A fitted model's guesses for real and hypothetical materials

## AgMg2GaSe4 [I-42m], (001) surface, from the bulk band edges
ML-HSE06 results
VBM depth below vacuum: 7.48 eV

## (100) monoclinic CuZnF4 surface [No. 15], from the bulk band edges
ML-HSE06 results
VBM depth below vacuum: 9.62 eV

## (001) triclinic YbV2SnPO11 surface [No. 2], from the bulk band edges
ML-r2SCAN results
VBM depth below vacuum: 8.02 eV

## (001) monoclinic Ba2LaAlO5 surface [No. 14], from the bulk band edges
ML-HSE06 results
VBM depth below vacuum: 5.28 eV

## EuHfO3Cl [C2/m], (40-1) surface, from the bulk band edges
ML-r2SCAN results
VBM depth below vacuum: 6.67 eV

## ZnGa2Te2S2 [P1], (11-1) surface, from the bulk band edges
ML-r²SCAN+rVV10 results
VBM depth below vacuum: 5.93 eV

## C22H18O8 [P-1], (110) surface, from the bulk band edges
ML-HSE06 results
VBM depth below vacuum: 6.21 eV

## K2CdBi(SH)S3 [P-1], (010) surface, from the bulk band edges
ML-HSE06 results
VBM depth below vacuum: 4.92 eV

## (101) monoclinic Bi6IrO12 surface [No. 4], from the bulk band edges
ML-r2SCAN results
VBM depth below vacuum: 5.12 eV

## (120) orthorhombic SrPbCdO4 surface [No. 26], from the bulk band edges
ML-HSE06 results
VBM depth below vacuum: 6.15 eV

## (20-21) hexagonal Ba3MgSb2O9 surface [No. 194], from the bulk band edges
ML-r2SCAN results
VBM depth below vacuum: 5.34 eV

## orthorhombic silver zinc tin sulfide (Ag2ZnSnS4) [No. 31], (010) surface, from the bulk band edges
ML-HSE06 results
VBM depth below vacuum: 5.97 eV

## (010) orthorhombic Ba2In5P5 surface [No. 62], from the bulk band edges
ML-HSE06 results
VBM depth below vacuum: 3.68 eV

## orthorhombic silicon diselenide (SiSe2) [No. 43], (010) surface, from the bulk band edges
ML-r²SCAN+rVV10 results
VBM depth below vacuum: 6.50 eV

## C12H6La2Cu2FeN8 [C2/c], (001) surface, from the bulk band edges
ML-r²SCAN+rVV10 results
VBM depth below vacuum: 5.49 eV

## (010) orthorhombic Ca4Sn3O10 surface [No. 64], from the bulk band edges
ML-HSE06 results
VBM depth below vacuum: 6.38 eV

## (10-10) hexagonal CaMg2(SO4)3 surface [No. 176], from the bulk band edges
ML-HSE06 results
VBM depth below vacuum: 9.83 eV

## (001) monoclinic Na2PaF7 surface [No. 15], from the bulk band edges
ML-r2SCAN results
VBM depth below vacuum: 9.34 eV

## (110) tetragonal HgYF4 surface [No. 140], from the bulk band edges
ML-r2SCAN results
VBM depth below vacuum: 6.61 eV

## (100) tetragonal Al2MoO6 surface [No. 136], from the bulk band edges
ML-r2SCAN results
VBM depth below vacuum: 8.20 eV

## Cu2GeS3 [Cc], (010) surface, from the bulk band edges
ML-HSE06 results
VBM depth below vacuum: 5.67 eV

## (023) orthorhombic FeZr2O5 surface [No. 63], from the bulk band edges
ML-r²SCAN+U results
VBM depth below vacuum: 5.07 eV

## Ti8Zn7PbO24 [Pnma], (100) surface, from the bulk band edges
ML-HSE06 results
VBM depth below vacuum: 6.71 eV

## (021) orthorhombic ZnPdPt2S6 surface [No. 65], from the bulk band edges
ML-r2SCAN results
VBM depth below vacuum: 5.75 eV